Estimated by a model fitted to DFT

zinc blende InP (F-43m, cubic), Si_{P}–Zn_{In}; estimated HSE (remark: shallow levels aren't counted); (0/-) CTL below the CBM 1.22 eV
monoclinic HfZrO4 (Pc, monoclinic), Ti_{Zr}–Y_{Zr}, an ordered alloy; ML-estimated HSE (remark: shallow levels aren't counted); (0/-) CTL below the CBM 4.86 eV
HfO2 (Pca21), Sn on Hf's site next to interstitial vanadium (V, which isn't a vacancy); ML-predicted HSE (remark: shallow levels aren't counted); (0/-) CTL below the CBM 1.68 eV
cubic CaF2 (Fm-3m, cubic), Ba_{Ca}–Cl_{F}; ML-estimated HSE (remark: shallow levels aren't counted); (2+/+) CTL below the CBM 8.15 eV
zircon (ZrSiO4), Lu_{Zr}–Cl_{i}; ML-estimated HSE (remark: shallow levels aren't counted); (-/2-) CTL below the CBM 2.1 eV
alpha-SnO, Ta_{Sn}–V_{O}; ML-HSE (remark: shallow levels aren't counted); (3+/+) CTL below the CBM 0.53 eV
cuprite (Cu2O), Ta_{Cu}–Zn_{Cu}; surrogate HSE (remark: shallow levels aren't counted); (+/0) CTL below the CBM 0.24 eV
θ-Al2O3 (C2/m), P on Al's site next to interstitial Ni; ML-HSE (remark: shallow levels aren't counted); (2+/0) CTL below the CBM 2.47 eV